Learned estimates of DFT results for materials that may not exist (not first-principles results).

According to ML-r2SCAN+U, NbCuAgAsF10 in P-1 has an electron band mass of 7.3 m_0. At the ML-r2SCAN+rVV10 level, KAl3SnP4 in P-1 shows an electron band mass of 0.49 m_0. At the ML-r2SCAN+rVV10 level, Si6H5C3F4 in P-1 shows an electron band mass of 1.48 m_0. At the ML-r2SCAN level, AlCd5In2Te5P3 in P3 shows an electron band mass of 0.113 m_0.